formula  space group  method  bulk modulus [GPa]
Ni2SbSn  Pmma  ML-r²SCAN+rVV10  129
Ag9Li3Sc4Te12  P2/c  ML-r²SCAN+rVV10  48.7
Al7Ba42CrIn14Y  P3m1  ML-r2SCAN  17.2
Au3B2Cu5Ir2Sc  I4/mmm  ML-r2SCAN  178